Rough figures, taken from calculations and perturbed at random

Ir-vacancy-assisted migration of Ir-site Al in fcc Ir (Fm3̄m, no. 225) was studied in approximate r2SCAN, where its migration barrier (in all three dimensions) equals 1.93 eV.
Sc migration by the vacancy mechanism in Al2O3 (C2/m) (θ-phase, on Al's site, paired with a vacancy of Al, charge -3) was studied in approximate HSE06, where its migration barrier (along [0 1 0]) equals 2.21 eV.
Within approximate r2SCAN, B diffusing interstitially in hcp Ru (P6₃/mmc, no. 194) is found to have a migration barrier (along [0 0 1]) of 1.98 eV.
Within approximate r2SCAN, Zr diffusing interstitially in anatase TiO₂ (I4₁/amd, no. 141) (4+ charge state) is found to have a migration barrier (in all three dimensions) of 1.85 eV.